Surrogate-model predictions

tungstenite (WS₂) in P6₃/mmc, Ba incorporated on the W sublattice paired with Se incorporated on the S sublattice by ML-HSE => complex binding energy (neutral pair from neutral constituents, positive if bound) 0.21 eV
tetragonal ZrO₂, Ni hopping between interstitial positions, neutral charge state by ML-estimated HSE => migration barrier 1.31 eV
GaAs, Re incorporated on the Ga sublattice paired with Sb incorporated on the Ga sublattice by ML-predicted HSE => complex binding energy ((Re_Ga–Sb_Ga)³⁺ from Re_Ga⁺ + Sb_Ga²⁺, positive if bound) -0.42 eV
beta-Ga₂O₃ in C2/m, Nb incorporated on the Ga sublattice paired with a Ga monovacancy by ML-predicted HSE => complex binding energy ((Nb_Ga–V_Ga)⁻ from Nb_Ga²⁺ + V_Ga³⁻, positive if bound) 2.91 eV
WC-type TaN, vacancy-mediated Zn diffusion on the N sublattice by estimated r²SCAN => migration barrier 4.66 eV
cubic Y2O3 in Ia-3, As on Y's site next to interstitial H by ML-estimated HSE => complex binding energy ((As_Y–Hᵢ)⁺ from As_Y⁰ + Hᵢ⁺, positive if bound) 0.9 eV
wurtzite GaN in P63mc, B on Ga's site next to interstitial Co by ML-predicted HSE => complex binding energy ((B_Ga–Coᵢ)²⁺ from B_Ga⁰ + Coᵢ²⁺, positive if bound) 0.95 eV
monoclinic HfO2 in P21/c, W on Hf's site next to interstitial vanadium (V, which isn't a vacancy) by ML-predicted HSE (remark: shallow levels aren't counted) => (2+/3+) defect level above the top of the valence band 2.78 eV
3C-SiC, Ge incorporated on the Si sublattice paired with Hf incorporated on the Si sublattice by ML-HSE => complex binding energy (EF at the CBM, positive if bound) -0.06 eV
CdTe, S incorporated on the Te sublattice paired with W incorporated on the Cd sublattice by ML-estimated HSE => complex binding energy (neutral pair from neutral constituents, positive if bound) 0.23 eV
C in Fd3̄m, substitutional Sn impurity paired with the Be interstitial by surrogate HSE => complex binding energy (neutral pair from neutral constituents, positive if bound) 0.38 eV
Al2O3 in R-3c, Co migration by the interstitial mechanism, corundum, charge +2 by ML-predicted r²SCAN => migration barrier 3.16 eV
alpha-quartz SiO2 in P3221, Ge on Si's site next to interstitial Be by estimated HSE => complex binding energy (EF at the VBM, positive if bound) 0.1 eV
bixbyite In₂O₃ in Ia3̄, Si incorporated on the In sublattice paired with Ti incorporated on the In sublattice by ML-HSE => complex binding energy (neutral pair from neutral constituents, positive if bound) -0.03 eV
h-BN in P6₃/mmc, Cl incorporated on the N sublattice paired with Y incorporated on the B sublattice by estimated HSE (remark: shallow levels aren't counted) => (0/+) defect level above the top of the valence band 4.41 eV
fluorite-type CaF₂, Mo hopping between interstitial positions, 1+ charge state by estimated HSE => migration barrier 1.84 eV
wurtzite AlN in P63mc, Ta on Al's site next to a vacancy of N by ML-estimated HSE => complex binding energy ((Ta_Al–V_N)⁴⁺ from Ta_Al²⁺ + V_N²⁺, positive if bound) -1.6 eV
Si, Cu interstitial paired with the vanadium interstitial by ML-HSE => complex binding energy ((Cuᵢ–vanadiumᵢ)²⁺ from Cuᵢ⁺ + vanadiumᵢ⁺, positive if bound) 0.09 eV
tetragonal rutile SnO₂, C incorporated on the O sublattice paired with S incorporated on the O sublattice by ML-HSE (remark: shallow levels aren't counted) => (0/2+) defect level above the top of the valence band 2.56 eV
A-La₂O₃, C incorporated on the La sublattice paired with the Ni interstitial by estimated HSE => complex binding energy ((C_La–Niᵢ)⁵⁻ from C_La⁵⁻ + Niᵢ⁰, positive if bound) 2.23 eV
wurtzite BeO in P6₃mc, Ge incorporated on the Be sublattice paired with the Li interstitial by ML-estimated HSE (remark: shallow levels aren't counted) => (+/3+) defect level above the top of the valence band 4.19 eV
zircon (ZrSiO₄), Ag incorporated on the Si sublattice paired with Cu incorporated on the Zr sublattice by ML-predicted HSE => complex binding energy ((Ag_Si–Cu_Zr)⁰ from Ag_Si⁰ + Cu_Zr⁰, positive if bound) 1.4 eV
anatase TiO2 in I41/amd, Ge on Ti's site next to interstitial Ni by ML-estimated HSE (remark: shallow levels aren't counted) => (+/2+) defect level above the top of the valence band 2.41 eV
zincblende Si₀.₅Ge₀.₅, Au incorporated on the Si sublattice paired with Be incorporated on the Si sublattice, an ordered alloy by estimated HSE (remark: shallow levels aren't counted) => (3−/2−) defect level above the top of the valence band 0.88 eV